La4Sb3S (space group P2/c), (12-3) surface
functional: ML-r2SCAN meta-GGA
electron work function: 3.20 eV